Estimated by a model fitted to DFT

ML-estimated HSE gives zirconium-site arsenic neighboring oxygen-site tellurium in monoclinic ZrO2 (remark: shallow levels aren't counted) a charge-state transition level (-1/-3) referenced to the VBM of 4.56 eV.
ML-predicted HSE gives phosphorus-site nitrogen neighboring indium-site strontium in zinc blende InP [F-43m, #216] a pairing energy for N_P× + Sr_In′ ⇌ (N_P-Sr_In)′ (positive if bound) of 0.64 eV.
ML-estimated HSE gives Li on Cd's site next to interstitial Te in zinc-blende CdTe [F-43m] a pairing energy for neutral defects (positive if bound) of 0.94 eV.
ML-HSE gives a cobalt interstitial neighboring a manganese interstitial in argutite (GeO2) (remark: shallow levels aren't counted) a charge-state transition level (+4/+3) referenced to the VBM of 1.63 eV.
ML-estimated HSE predicts that Mo_i migration in TiO2 [I4_1/amd, #141] (anatase, q = +3) has a migration barrier of 1.58 eV.
surrogate HSE gives yttrium-site sodium neighboring a nickel interstitial in C-type Y2O3 (remark: shallow levels aren't counted) a charge-state transition level (-1/-2) referenced to the VBM of 3.9 eV.
estimated HSE gives aluminum-site arsenic neighboring a copper interstitial in alpha-Al2O3 a pairing energy for As_Al× + Cu_i• ⇌ (As_Al-Cu_i)• (positive if bound) of 0.69 eV.
ML-HSE predicts that oxygen-site iodine neighboring hafnium-site magnesium in monoclinic HfO2 [P2_1/c, #14] has a pairing energy for neutral defects (positive if bound) of 5.93 eV.
ML-predicted HSE predicts that zirconium-site iron neighboring zirconium-site lanthanum in ordered Hf0.5Zr0.5O2 [Pc, #7] (ordered alloy) (remark: shallow levels aren't counted) has a charge-state transition level (-2/-3) referenced to the VBM of 3.42 eV.
estimated HSE gives Si_i migration in BAs [F-43m, #216] (zinc-blende, q = +4) a migration barrier of 2.59 eV.
ML-HSE gives an oxygen monovacancy neighboring interstitial gallium in InGaZnO4 [P2/m, #10] (ordered alloy) a pairing energy for V_O× + Ga_i• ⇌ (V_O-Ga_i)• (positive if bound) of 1.33 eV.
ML-estimated HSE gives silicon-site arsenic neighboring silicon-site tellurium in 3C-SiC [F-43m, #216] a pairing energy for Fermi energy at the valence band edge (positive if bound) of -0.95 eV.
ML-r²SCAN predicts that H_i migration in ordered In0.5Ga0.5As [P-4m2, #115] (ordered zinc-blende, q = -1) has a migration barrier of 0.77 eV.
estimated HSE gives interstitial Li next to interstitial N in β-Ga2O3 [C2/m] (remark: shallow levels aren't counted) a charge-state transition level (+1/0) referenced to the VBM of 2.12 eV.
ML-predicted HSE gives C on N's site next to Ca on Ga's site in wurtzite GaN [P63mc] a pairing energy for C_N••• + Ca_Ga• ⇌ (C_N-Ca_Ga)•••• (positive if bound) of 3.26 eV.
surrogate HSE gives As on Ga's site next to Hf on Ga's site in zinc-blende GaAs [F-43m] (remark: shallow levels aren't counted) a charge-state transition level (+3/+2) referenced to the VBM of 0.14 eV.
ML-predicted HSE predicts that Mo on Al's site next to interstitial Fe in wurtzite AlN [P63mc] has a pairing energy for Fermi energy at mid-gap (positive if bound) of 0.31 eV.
ML-predicted HSE predicts that phosphorus on a lattice site neighboring a sodium interstitial in c-Si has a pairing energy for P_Si• + Na_i• ⇌ (P_Si-Na_i)•• (positive if bound) of -0.54 eV.
ML-HSE predicts that Y on Si's site next to interstitial Mn in HfSiO4 [I41/amd] has a pairing energy for Y_Si′ + Mn_i•• ⇌ (Y_Si-Mn_i)• (positive if bound) of 1.29 eV.
ML-predicted HSE gives lanthanum-site hafnium neighboring a lithium interstitial in hexagonal La2O3 (remark: shallow levels aren't counted) a charge-state transition level (+2/0) referenced to the VBM of 4.78 eV.
ML-estimated HSE gives tungsten-site niobium neighboring tungsten-site titanium in 2H-WS2 a pairing energy for Nb_W′ + Ti_W× ⇌ (Nb_W-Ti_W)′ (positive if bound) of -0.07 eV.
ML-estimated HSE gives aluminum-site beryllium neighboring aluminum-site silicon in rhombohedral LaAlO3 [R-3c, #167] a pairing energy for Be_Al• + Si_Al• ⇌ (Be_Al-Si_Al)•• (positive if bound) of 0.1 eV.
estimated HSE predicts that carbon on a lattice site neighboring tellurium on a lattice site in α-Ge (remark: shallow levels aren't counted) has a charge-state transition level (+1/0) referenced to the VBM of 0.5 eV.
surrogate HSE gives molybdenum-site antimony neighboring a hydrogen interstitial in 2H-MoS2 [P6_3/mmc, #194] a pairing energy for Sb_Mo′ + H_i• ⇌ (Sb_Mo-H_i)× (positive if bound) of 0.71 eV.
estimated HSE gives diffusion of the La_Zn-V_Zn complex in ZnSe [F-43m, #216] (zinc-blende, q = -1) a migration barrier of 1.85 eV.
surrogate HSE predicts that magnesium-site yttrium neighboring a fluorine interstitial in MgO [Fm-3m, #225] has a pairing energy for Fermi energy at the valence band edge (positive if bound) of -0.23 eV.
estimated HSE gives Ca on Si's site next to a vacancy of Si in α-quartz SiO2 [P3221] a pairing energy for Ca_Si′ + V_Si× ⇌ (Ca_Si-V_Si)′ (positive if bound) of 3.53 eV.
surrogate r²SCAN predicts that diffusion of the C_O-V_O complex in BeO [P6_3mc, #186] (wurtzite, q = 0) has a migration barrier of 4.32 eV.
surrogate HSE predicts that germanium-site scandium neighboring a silicon monovacancy in zinc blende Si0.5Ge0.5 (ordered alloy) (remark: shallow levels aren't counted) has a charge-state transition level (0/-1) referenced to the VBM of 0.38 eV.
ML-HSE predicts that tin-site phosphorus neighboring a vanadium interstitial in rutile SnO2 [P4_2/mnm, #136] has a pairing energy for P_Sn• + vanadium_i× ⇌ (P_Sn-vanadium_i)• (positive if bound) of 0.95 eV.
ML-estimated r²SCAN gives La_i migration in ZnS [F-43m, #216] (zinc-blende, q = +3) a migration barrier of 1.29 eV.
ML-r²SCAN gives Ga migration by the interstitial mechanism in YF3 [Pnma] (orthorhombic, charge +3) a migration barrier of 1.66 eV.